Estimated by a model fitted to DFT

Task: estimate the ML-predicted HSE06 result for the (C_{O} + v_{Si}) complex in low quartz (SiO2).
Answer: Eb (isolated defects minus complex) for C_{O}^{0} + v_{Si}^{2-} ⇌ (C_{O}–v_{Si})^{2-} 5.29 eV

Task: estimate the ML-HSE06 result for the (F_{O} + W_{Zr}) complex in baddeleyite (ZrO2).
Answer: Eb (isolated defects minus complex) for F_{O}^{+} + W_{Zr}^{-} ⇌ (F_{O}–W_{Zr})^{0} 0.3 eV

Task: estimate the ML-HSE06 result for the (Al_{In} + Ba_{Ga}) complex in monoclinic Ga1 In1 O4 Zn1 (P2/m) (compositionally ordered alloy).
Answer: Eb (isolated defects minus complex) for Al_{In}^{0} + Ba_{Ga}^{+} ⇌ (Al_{In}–Ba_{Ga})^{+} 0.68 eV

Q: What does ML-predicted HSE06 give for the (N_{O} + Na_{i}) complex in alpha-Al2O3?
A: The Eb (isolated defects minus complex) for N_{O}^{0} + Na_{i}^{+} ⇌ (N_{O}–Na_{i})^{+} is 0.17 eV.

Q: What does estimated HSE06 give for the (F_{O} + S_{N}) complex in sinoite (Si2N2O)?
A: The Eb (isolated defects minus complex) for neutral defects is 3.51 eV.

Q: What does ML-predicted HSE06 give for Mg on B's site next to Sc on B's site in cubic BAs (F-43m)?
A: The Eb (isolated defects minus complex) for p-type limit, EF = Ev is 0.21 eV.

Task: estimate the ML-HSE06 result for the (v_{Hf} + Mn_{i}) complex in monoclinic Hf1 O4 Zr1 (Pc) (compositionally ordered alloy).
Answer: Eb (isolated defects minus complex) for n-type limit, EF = Ec 0.27 eV

Q: What does ML-HSE06 give for the (P_{O} + Si_{Ga}) complex in β-Ga2O3 (C2/m)?
A: The Eb (isolated defects minus complex) for P_{O}^{5+} + Si_{Ga}^{+} + h⁺ ⇌ (P_{O}–Si_{Ga})^{7+} is -1.5 eV.

Q: What does ML-estimated HSE06 give for the (Al_{Ge} + In_{Ge}) complex in Ge?
A: The Eb (isolated defects minus complex) for Al_{Ge}^{-} + In_{Ge}^{-} + 2 h⁺ ⇌ (Al_{Ge}–In_{Ge})^{0} is -0.12 eV.

Q: What does estimated HSE06 give for the (Al_{Hf} + Re_{Hf}) complex in baddeleyite-type HfO2?
A: The Eb (isolated defects minus complex) for Fermi level at the host's own trapped hole's level is -0.06 eV.

Task: estimate the ML-estimated HSE06 result for the (Se_{O} + Sr_{In}) complex in bixbyite In2O3 (Ia-3).
Answer: Eb (isolated defects minus complex) for neutral defects 0.98 eV

Q: What does estimated HSE06 give for the (F_{C} + Cr_{i}) complex in 4H-SiC?
A: The Eb (isolated defects minus complex) for F_{C}^{0} + Cr_{i}^{0} ⇌ (F_{C}–Cr_{i})^{0} is 2.62 eV.

Q: What does estimated HSE06 give for Be on B's site next to P on B's site in h-BN (P63/mmc)?
A: The Eb (isolated defects minus complex) for p-type limit, EF = Ev is 1.45 eV.

Q: What does estimated HSE06 give for the (Ga_{In} + Sn_{In}) complex in In1 P1?
A: The Eb (isolated defects minus complex) for Ga_{In}^{0} + Sn_{In}^{+} ⇌ (Ga_{In}–Sn_{In})^{+} is 0 eV.

Q: What does ML-predicted HSE06 give for Mg on Al's site next to a vacancy of As in zinc-blende AlAs (F-43m)?
A: The Eb (isolated defects minus complex) for EF = Ev + Eg/2 is 1.12 eV.

Task: estimate the ML-predicted HSE06 result for the (Ti_{Al} + Ni_{i}) complex in Al1 N1.
Answer: Eb (isolated defects minus complex) for Ti_{Al}^{+} + Ni_{i}^{0} ⇌ (Ti_{Al}–Ni_{i})^{+} 0.41 eV